{"formula": "MnB4Os3Pt4", "sg": "I4/mmm, tetragonal", "case": "(001) surface plane", "xc": "ML-r2SCAN+rVV10", "surface energy σ [J m⁻²]": 2.15}
{"formula": "Ge2Te5", "sg": "Cc, monoclinic", "case": "paired Ge-on-Te and Te-on-Ge antisites, charge: 0", "xc": "ML-r2SCAN+rVV10", "formation energy of a pair of neighbouring anti-site defects [eV]": 1.04}
{"formula": "HfGa2", "sg": "P63/mmc, hexagonal", "case": "paired Ga-on-Hf and Hf-on-Ga antisites, charge: 0", "xc": "ML-r²SCAN", "formation energy of a pair of neighbouring anti-site defects [eV]": 2.78}
{"formula": "Tl2F3", "sg": "C2/m, monoclinic", "case": "thallium on the fluorine site, in the growth that favours it most", "xc": "ML-r2SCAN with HSE06 band edges", "remark": "further charges may be stable", "formation energy with the Fermi level at midgap [eV]": 1.40}